Estimates, from a fitted model

Table. ML-estimated Debye temperature Θ_D [K].
Ba0.42Ni4Sb10Sn2 | 254
Se4Co0.0425Ni0.8075V2 | 270
TePd2Pb | 157
NbCo1.23Se0.18Te2.82 | 194
K2TaAgSe4 | 135
Na9TlS5 | 294
CeGa2Ir3 | 310
Pd0.9Au0.1Te2 | 207
AgSi3 | 393
Fe0.83Ga0.17 | 406
Ni0.06Pt0.94 | 245
Hg6Te4HI5 | 98.2
ZrGeRh | 360
CuTe0.3Rh2Se3.7 | 193
Mo0.08Nb0.72CoSb | 358
silicon monotelluride | 222
CrTeI (Pmmn, orthorhombic) | 169
CaCoGe3 | 314
ScIn4Fe | 252
MoTe1.86Se0.14 | 214
LaAl9P2 | 425
magnesium germanium arsenide | 296
Na6Cd16Ag7 | 193
barium diselenite | 229
IrGeAl | 304
Li1.8Tb0.2Pt3Si | 285
TiZrTaN3 | 598
DyCuP2 | 321
La4Ir4Si | 182
Co5AlBi2O11 | 382
NaAl0.99Ga0.01Si | 376
HoSi6H6 | 418